Machine-learning estimates, not calculations

Formula & System & Functional & Remark & Charge-state transition level (−/3−) referenced to the VBM [eV] \\
\hline
ferroelectric orthorhombic hafnium oxide & Be–Al complex (Be$_\text{Hf}$–Al$_\text{Hf}$) & estimated HSE06 & shallow levels aren't counted & 1.91 \\